Surrogate-model predictions

ML-estimated HSE06 gives N at a site normally held by O adjacent to substitutional C on the O site in rock-salt MgO a binding energy, neutral complex from neutral partners of 1.82 eV.